Machine-learning estimates, not calculations

With ML-predicted r2SCAN+rVV10, we obtain for hexagonal Sc5Si3(0001) on rhombohedral RbErS2(0001) (remark: this method failed a lab check: work of separation) a work of separation of 1.1 J/m².
With ML-predicted r2SCAN+rVV10, we obtain for tetragonal TiAlN2(001) [rock salt (100)] on trigonal MgBe2N2(10-11) (remark: this method failed a lab check: work of separation) a work of separation of 2.1 J/m².
With ML-predicted r2SCAN+rVV10, we obtain for orthorhombic Cu2SnTe3(010) on tetragonal LuPO4(100) (remark: this method failed a lab check: work of separation) a work of separation of 0.5 J/m².
Calculations on Pm-3m Cu3Au(110) on P21/m ZrSe3(001) with ML-predicted r2SCAN+rVV10 (remark: this method failed a lab check: work of separation) yield a work of separation of 1.4 J/m².
Calculations on P63/mmc Ti2AlN(10-10) on Pnnm CaBr2(010) with ML-predicted r2SCAN+rVV10 (remark: this method failed a lab check: work of separation) yield a work of separation of 0.5 J/m².
Calculations on Cmcm HfGe2(010) on Fm-3m PbSe(100) with ML-predicted r2SCAN+rVV10 (remark: this method failed a lab check: work of separation) yield a work of separation of 1.2 J/m².
Calculations on hexagonal Zr(0001) on hexagonal MnSb(10-10) with ML-predicted r2SCAN+rVV10 yield a work of separation of 2.8 J/m².
Calculations on cubic NbIr3(100) on cubic CsPbF3(110) with ML-predicted r2SCAN+rVV10 (remark: this method failed a lab check: work of separation) yield a work of separation of 1.3 J/m².
With ML-predicted r2SCAN+rVV10, we obtain for tetragonal Hf2Ge(211) on trigonal PdTe2(0001) a work of separation of 1.9 J/m².
With ML-predicted r2SCAN+rVV10, we obtain for cubic NdCd(110) on cubic SrPd2(100) a work of separation of 2.3 J/m².
Calculations on I-4 Zr3Te(110) on Fm-3m Pt(110) with ML-predicted r2SCAN+rVV10 yield a work of separation of 6.5 J/m².
With ML-predicted r2SCAN+rVV10, we obtain for cubic Au(111) on tetragonal Ta2Ni(101) a work of separation of 4 J/m².
With ML-predicted r2SCAN+rVV10, we obtain for Fm-3m LaMg3(100) on Pnma IrSi(011) a work of separation of 3 J/m².
With ML-predicted r2SCAN+rVV10, we obtain for monoclinic AlNbO4(110) on cubic CuCl(110) a work of separation of 0.5 J/m².
With ML-predicted r2SCAN+rVV10, we obtain for orthorhombic Ru2Si(001) on tetragonal Sr2TiO4(001) (remark: this method failed a lab check: work of separation) a work of separation of 1.6 J/m².
Calculations on cubic Co2FeAl(100) on orthorhombic Ta5B6(010) with ML-predicted r2SCAN+rVV10 yield a work of separation of 5.4 J/m².
Calculations on a film of Cd(0001) on ScN(001) with ML-predicted r2SCAN+rVV10 (remark: this method failed its lab check) yield a work of separation of 0.7 J/m².
With ML-predicted r2SCAN+rVV10, we obtain for Fd-3m Co3O4(100) on Pm-3m SrTiO3(100) a work of separation of 2.4 J/m².
With ML-predicted r2SCAN+rVV10, we obtain for a film of Ni(111) on RhSi(110) (remark: this method has passed no lab check, and failed one on pairs that react) a work of separation of 3.7 J/m².
With ML-predicted r2SCAN+rVV10, we obtain for P-62m TaN(11-20) on Fd-3m ZrW2(111) a work of separation of 4.4 J/m².
Calculations on Ibam SiSe2(100) on I4122 CdAs2(110) with ML-predicted r2SCAN+rVV10 yield a work of separation of 0.3 J/m².
Calculations on hexagonal WC(10-11) on cubic LaB6(111) with ML-predicted r2SCAN+rVV10 yield a work of separation of 3 J/m².
With ML-predicted r2SCAN+rVV10, we obtain for P63/mmc AuSn(0001) on P-3m1 AgScSe2(0001) (remark: this method failed a lab check: work of separation) a work of separation of 1.2 J/m².
Calculations on tetragonal InPS4(100) on rhombohedral KNdTe2(10-11) with ML-predicted r2SCAN+rVV10 yield a work of separation of 0.5 J/m².